Machine-learning estimates, not calculations

crystal & symmetry & case & theory & remark & result \\
\hline
4H-SiC & - & Cr_i–B_C & ML-HSE06 & shallow levels aren't counted & transition level above valence band (+2/+1) 0.26 eV \\
zinc-blende GaAs & F$\bar{4}$3m & complex of boron incorporated on the gallium sublattice and bromine incorporated on the arsenic sublattice & ML-estimated HSE06 & shallow levels aren't counted & transition level above valence band (+2/0) 0.94 eV \\
wurtzite AlN & - & Te_N–O_N & estimated HSE06 & shallow levels aren't counted & transition level above valence band (+2/0) 4.24 eV \\
alpha-quartz SiO2 & P3221 & O_i–Al_Si & estimated HSE06 & shallow levels aren't counted & transition level above valence band (-1/-3) 5.19 eV \\
α-Al2O3 & R-3c & Be on Al's site next to Mo on Al's site & ML-predicted HSE06 & shallow levels aren't counted & transition level above valence band (-2/-3) 8.01 eV \\
β-Si3N4 & - & Li_i–Ba_Si & ML-estimated HSE06 & shallow levels aren't counted & transition level above valence band (+1/0) 1.26 eV \\
monoclinic HfO2 & P21/c & Si on O's site next to interstitial F & surrogate HSE06 & shallow levels aren't counted & transition level above valence band (+5/+3) 1.98 eV \\
2H-WS2 & P63/mmc & In on W's site next to Ta on W's site & ML-estimated HSE06 & shallow levels aren't counted & transition level above valence band (-1/-2) 0.38 eV \\